Predictions of a model fitted to DFT (not first-principles results):

## amorphous 72SiO₂·17GeO₂·11TiO₂
ML-r2SCAN+rVV10 results
remark: a learned potential made the glass
Young's modulus: 59 GPa

## amorphous Si88Ir12 oxynitride with 59% N
ML-r2SCAN+rVV10 results
remark: a learned potential made the glass
Young's modulus: 178 GPa

## amorphous 87ZrO₂·8HfO₂·5GeO₂
ML-r2SCAN+rVV10 results
remark: a learned potential made the glass
Young's modulus: 139 GPa

## amorphous 53.2SiO₂·31.2TiO₂·8.1Lu₂O₃·7.5Nb₂O₅
ML-r2SCAN+rVV10 results
remark: a learned potential made the glass
Young's modulus: 78 GPa

## amorphous Ni20Fe33B34Si13
ML-r²SCAN results
remark: a learned potential made the glass; the modulus is about 15% above a fully relaxed glass's
Young's modulus: 194 GPa

## amorphous 65.2ZnO·27.8WO₃·7Ga₂O₃
ML-r2SCAN+rVV10 results
remark: a learned potential made the glass
Young's modulus: 64 GPa

## amorphous Ga₄₉Cu₁₃Si₃₈
ML-r²SCAN results
remark: a learned potential made the glass; the modulus is about 15% above a fully relaxed glass's
Young's modulus: 90 GPa

## amorphous 50TiO₂·50TeO₂
ML-r2SCAN+rVV10 results
remark: a learned potential made the glass
Young's modulus: 66 GPa

## amorphous Ge₂₃As₆₁S₁₆
ML-r2SCAN+rVV10 results
remark: a learned potential made the glass
Young's modulus: 37 GPa

## amorphous Si₇₇N₂₃ (2.589 g/cc)
ML-r2SCAN+rVV10 results
remark: a learned potential made the glass
Young's modulus: 148 GPa

## amorphous 65SiO₂·18ZrO₂·17CaO
ML-r2SCAN+rVV10 results
remark: a learned potential made the glass
Young's modulus: 73 GPa

## amorphous Ge₂₂Sb₂₈Te₅₀
ML-r2SCAN+rVV10 results
remark: a learned potential made the glass
Young's modulus: 24 GPa

## amorphous Fe₅₄Nb₉B₃₇
ML-r²SCAN results
remark: a learned potential made the glass; the modulus is about 15% above a fully relaxed glass's
Young's modulus: 216 GPa

## amorphous B68Ni32 at 2.935 g/cm³
ML-r2SCAN+rVV10 results
remark: a learned potential made the glass
Young's modulus: 374 GPa

## amorphous Ni₅₂Zr₂₄Fe₁₃Ta₁₁
ML-r²SCAN results
remark: a learned potential made the glass; the modulus is about 15% above a fully relaxed glass's
Young's modulus: 111 GPa

## amorphous Si₀.₅₉Y₀.₁₇Al₀.₁₂Mg₀.₁₂O₀.₄₄₄N₀.₈₆₁
ML-r2SCAN+rVV10 results
remark: a learned potential made the glass
Young's modulus: 168 GPa

## amorphous Al₁₇Sb₃₆Te₂₃Se₂₄
ML-r2SCAN+rVV10 results
remark: a learned potential made the glass
Young's modulus: 27 GPa

## amorphous P46Al39Na15 oxide
ML-r2SCAN+rVV10 results
remark: a learned potential made the glass
Young's modulus: 59 GPa

## amorphous Sb11Ge6Bi76S7
ML-r2SCAN+rVV10 results
remark: a learned potential made the glass
Young's modulus: 28 GPa

## amorphous 47.6Ta₂O₅·38.7HfO₂·13.7Nb₂O₅
ML-r2SCAN+rVV10 results
remark: a learned potential made the glass
Young's modulus: 96 GPa

## amorphous Zr₄₆Ni₄₄W₁₀
ML-r²SCAN results
remark: a learned potential made the glass; the modulus is about 15% above a fully relaxed glass's
Young's modulus: 93 GPa

## amorphous 65.3Ga₂O₃·34.7BaO
ML-r2SCAN+rVV10 results
remark: a learned potential made the glass
Young's modulus: 77 GPa

## amorphous Zr₁₁Ta₃Se₈₆
ML-r2SCAN+rVV10 results
remark: a learned potential made the glass
Young's modulus: 17 GPa

## amorphous Co₅₄W₉Fe₇B₃₀
ML-r²SCAN results
remark: a learned potential made the glass; the modulus is about 15% above a fully relaxed glass's
Young's modulus: 215 GPa

## amorphous 48.8La₂O₃·34.7WO₃·16.5Nb₂O₅
ML-r2SCAN+rVV10 results
remark: a learned potential made the glass
Young's modulus: 67 GPa

## amorphous In90Hf10 oxide
ML-r2SCAN+rVV10 results
remark: a learned potential made the glass
Young's modulus: 112 GPa

## amorphous In34C28Al21Sn17 oxide
ML-r2SCAN+rVV10 results
remark: a learned potential made the glass
Young's modulus: 102 GPa

## amorphous Si₀.₈₄Lu₀.₀₉Ti₀.₀₇O₀.₆₅₄N₀.₈₆₇
ML-r2SCAN+rVV10 results
remark: a learned potential made the glass
Young's modulus: 163 GPa

## amorphous Fe55Zr21Nb14Ta10 oxide
ML-r2SCAN+rVV10 results
remark: a learned potential made the glass
Young's modulus: 103 GPa

## amorphous Al₀.₆₇Y₀.₂₃La₀.₁O₁.₁₄₇N₀.₂₃₅
ML-r2SCAN+rVV10 results
remark: a learned potential made the glass
Young's modulus: 128 GPa

## amorphous Ge22Se34Te44
ML-r2SCAN+rVV10 results
remark: a learned potential made the glass
Young's modulus: 17 GPa

## amorphous 55SiO₂·45TeO₂
ML-r2SCAN+rVV10 results
remark: a learned potential made the glass
Young's modulus: 54 GPa